Estimates, from a fitted model

ML-estimated linear thermal expansion coefficient [10⁻⁶/K]:
AgIrS2: 6.2
Ti2AlSi0.12N0.88: 9.1
cubic MnCo1.53Fe0.47O4 (Fd-3m): 10.9
cubic BrZn (F-43m): 29.2
HgO4Pr2: 9.9
B2IrV5: 7.9
Ni0.23Cu0.77Al2O4: 6.8
Cr2FeO8Tl: 10.0
Hg2O7Re2: 6.8
Ir2Pd2Se11Sm2: 11.6
ZrAl13: 17.6
FeHg: 19.6
Co3FeO4: 11.3
AsNa: 30.5
PbTi0.8V0.2O3: 6.8
AgCdMn2Sb3Sr: 16.9
ZnSiNiS4: 11.8
Au2Ta: 9.9
As2Be3: 11.1
Al2Mn3O12Sn3: 6.5
CoIn18Sb4P15: 6.0
Te5Y2: 14.7
KGd(TeO4)2: 12.0
CuK2O8S2: 20.1
Hf6BSb2: 8.8
Au5GaPb6: 20.6
B0.75Ir0.25: 6.6
O12Sc4Sn3: 8.2
AgIn5Rh6Se17: 10.0
CTeZr2: 9.4
Cu2O4Pt: 6.9
CsGd4O10Re: 10.7